MnCr(PO4)2 (P21/m), at 300 kelvin; ML-r2SCAN+U; lattice contribution to thermal conductivity in the isotopically pure limit: 10.8 W/(m K)
P4/mmm TiAl (101) on P42/mnm Bi2MgO6 (101); ML-r2SCAN+rVV10 (remark: this method failed a lab check); work of separation (WoS): 6.53 J/m^2
Pa2Co6Be (Fm-3m), (311) surface; ML-r2SCAN; electron work function: 3.80 eV
CoMnRh4S8 (cobalt manganese rhodium sulfide) (F-43m), neutral V_{S} defect, in the sulfur-rich limit; ML-r2SCAN; formation energy: 2.93 eV
Sr2CuGa3 intermetallic (Fmmm); ML-r2SCAN; E_f: -0.43 eV/atom
Cu3ScAl2O6 (copper scandium aluminum oxide) (P63/mcm), Sc_{Al} defect; ML-HSE06 (remark: further charges may be stable); (+1/0) CTL above the VBM: 0.01 eV
Pb2NbCrO6 (lead niobium chromium oxide) (I4mm); ML-HSE06; ε_inf: 5.76
RbPb26Se26F (Fm-3m); ML-HSE06; ε_inf: 14.2